Rough figures, taken from calculations and perturbed at random.

According to approximate PBE0, the binding energy E_b (energy cost of separating the pair) for In_Hf^0 + H_i^+1 ⇌ (In_Hf–H_i)^+1 for the In_Hf–H_i complex in monoclinic hafnium dioxide (P2_1/c) equals 0.5 eV.
When a hexagonal BN (0001)/antifluorite K2S (111) stack is treated with approximate r²SCAN+rVV10 with HSE06 band edges, the valence-band edge of the film above that of the substrate is about -2.67 eV.
The approximate r2SCAN meta-GGA value of the ΔE relative to the closest pair (lowest found, q = -4, d = 4.52 Å) for the C_O–Ca_Zr complex in monoclinic zirconium oxide (P2_1/c) is -0.77 eV.
For the diffusivity activation energy E_A of diffusion of Ta-site Au via Ta vacancies in tantalum metal (Im-3m, bcc), approximate r2SCAN meta-GGA yields about 3.81 eV.
Our approximate HSE06 + SOC estimate of the conduction-band edge of the second layer above that of the first layer for the interface of Hg0.1875Mg0.8125Se0.5625Te0.4375 with Hg0.625Mg0.375Se0.5Te0.5 on a (110) Zn0.75Mg0.25Te substrate is about -0.8 eV.
Note that the approximate HSE06 hybrid DFT dopant energy at the interface relative to that in bulk In0.5Al0.5As for Zn in place of Al, Ga or In at the interface of In0.5Al0.5As on In0.5Ga0.5As(001) (1.44×10¹⁴ per cm²) is about -0.16 eV.
For Co solute in Cu at 550 K, the approximate r2SCAN meta-GGA free energy of grain boundary segregation is -0.27 eV.
In this work, the upper bound to the energy barrier for 2D migration in the (0 0 1) plane for Mo hopping between interstitial positions in germanium oxide (P4_2/mnm, rutile, q = +5, unpaired electrons: 1) (remark: r2SCAN's barrier changed by +0.49 eV from the smaller supercell to the larger, so it may not be converged in the cell's size) at the approximate r2SCAN meta-GGA level is 2.82 eV.
The approximate r2SCAN meta-GGA data give the ΔE relative to the closest pair (lowest found, q = -3, d = 3.64 Å) for the C_O–N_O complex in monoclinic hafnium dioxide (P2_1/c) (remark: a level of C_O–N_O may be missing) as about -0.10 eV.
This section concerns the interface of In0.125Al0.625Ga0.25N with Ga0.75In0.25N on a (0001) GaN substrate, whose conduction-band edge of the second layer above that of the first layer in approximate HSE06 + SOC is about -0.93 eV.
Property: upper bound on the 3D migration barrier; system: Ag migration by the interstitial mechanism in SnO (P4/nmm, tetragonal, charge +1); approximate r2SCAN meta-GGA value: 2.6 eV.
In approximate r²SCAN (VASP, relaxed, cutoff ev: 500, datasets: semicore), the ΔSBH for electrons associated with an amorphous Ti0.50Si0.50 contact on Si (sample 3) with Ga in place of the Si atom at site 1 in the film (adjacent to 4 Ti and 3 Si) is about -0.14 eV.
